NiSi2O2N2 [Cmc21, No. 36] was studied in ML-HSE, where its ε∞ equals 3.4.
Within ML-r2SCAN with HSE06 band edges, Sn on Sb's site in DyPtSb [F-43m] (remark: further charges may be stable; 4f levels left out) is found to have a trap level Et − Ev (0/-) of 0.0 eV.
Within an ML model of a learned potential, melt-quenched amorphous S-Ge-Si (19 at.% Ge and 15 at.% Si, balance S) is found to have a density of 2.0 g/cm^3.
Within ML-HSE, the Br(Se) defect in GeAsSe [C2/m, No. 12] (remark: further charges may be stable) is found to have a trap level Et − Ev (0/-) of 0.8 eV.
LaGaTe2 [P21/m, No. 11] was studied in ML-r2SCANh, where its ε∞ equals 13.
Within ML-r²SCAN, TiTa8 [I4/mmm, No. 139] is found to have a formation energy per atom of 0.0 eV/atom.
Sr2Hf3O8 [C2/m, No. 12] was studied in ML-DD-r2SCANH with spin-orbit coupling, where its predicted bandgap equals 7.2 eV.
Within ML-r2SCAN+U, the V(O)⁰ defect in cobalt pyroarsenate (Co2As2O7) [Cm, No. 8] (O-rich) is found to have a formation energy E_f of 1.9 eV.